Machine-learning estimates, not calculations

crystal	method	remark	W_sep [J/m2]
Im-3m Ta(111) on Fm-3m CaO(100)	surrogate r²SCAN+rVV10	this method failed a lab check: work of separation	1.5
Imma BaAg2(011) on P63/mmc MoSe2(0001)	surrogate r²SCAN+rVV10	this method failed a lab check: work of separation	0.8
pentatantalum trisilicide (101) covered by Pd₂B(101)	surrogate r²SCAN+rVV10	-	4.3
silver(001) deposited on molybdenum monoboride (112) (α-MoB structure)	surrogate r²SCAN+rVV10	this method has passed no lab check, and failed one on pairs that react	2.3
4H SiC(11-20) on Pnna GeAsSe(001)	surrogate r²SCAN+rVV10	-	1.1
SmRh(100) covered by CaAg(111)	surrogate r²SCAN+rVV10	-	2.5
lead(111) deposited on carbon(111) (diamond structure)	surrogate r²SCAN+rVV10	this method failed its lab check	0.6
cubic copper(I) iodide (110) covered by trigonal silica(101̄1)	surrogate r²SCAN+rVV10	-	0.8
Pnma CaZrO3(100) on Fm-3m Li3Sb(110)	surrogate r²SCAN+rVV10	-	1.1
NbRu(110) covered by holmium monosulfide (100)	surrogate r²SCAN+rVV10	-	2.4
strontium oxide (100) covered by Pd₄Se(001)	surrogate r²SCAN+rVV10	this method failed a lab check: work of separation	1.8
Fm-3m Rh(100) on Cmce LaOS(110)	surrogate r²SCAN+rVV10	this method failed a lab check: work of separation	1.8